crystal, space group, system, functional, remark, result
Mg3Ni36MnTe40, No. 2, -, ML-HSE06, -, largest site-resolved magnetic moment 4.3 Bohr magnetons
Co6Ta2Mo2O17, No. 4, -, ML-r2SCAN+U, -, elastic constant C13 95 GPa
Y5Ir6In11, Cmmm, -, ML-r2SCAN, -, maximum plasma frequency 3.91 eV
AgAl3Sb2Te2, No. 115, at 300 kelvin, ML-r2SCAN+rVV10, -, lattice thermal conductivity at a crystallite size of 100 nm 2.29 W/m-K
Ba2ScInS5, No. 36, -, ML-r2SCAN+rVV10 and r2SCAN, -, polaronic hole mass 1.98 m_e
Ti5Li4Ru, No. 123, -, ML-r2SCAN, -, θ_D 422 K
GaAsO4, No. 152, "Cr-for-Ga substitution (Cr(Ga)), Δμ at the growth limit of lowest defect ΔH_f", ML-r2SCAN with HSE06 band edges, further charges may be stable, E_form at the VBM (q = +1) -1.77 eV
KFeF4, No. 11, -, ML-r2SCAN+U+rVV10 shifted to the HSE06 gap, -, long-wavelength refractive index 1.486